ML-r²SCAN gives the Ni4CaP2 (001) surface [P2_1/c] a surface energy σ of 1.44 J/m^2.
ML-r²SCAN gives amorphous SiO2/HfO2 with an oxide layer of Ta, at 10.9×10¹⁴ cations/cm² (remark: a learned potential made the glass; this method failed a lab check; the HfO2 is largely crystalline) a Vth change of -0.220 V.
ML-r²SCAN gives Zr3Ni3Bi4 [I-43d] an ε(0) of 48.9.
ML-r²SCAN predicts that Al4Pt [C2/m] has a formation energy of -0.53 eV per atom.
ML-r²SCAN+rVV10 gives a-Si36In25Sb21Ge18 (remark: a learned potential made the glass) a ΔE_form of 0.09 eV per atom.
ML-r²SCAN gives CuLi2Cs3SeS2 [Pmma] a K0 of 21.5 GPa.
ML-r²SCAN gives LiTeO5P [Pbam] an ε(0) of 12.2.
ML-HSE06 predicts that a-Al0.53Si0.44Sc0.03O0.91N0.54 (remark: a learned potential made the glass) has a predicted band gap (tail states included) of 4.23 eV.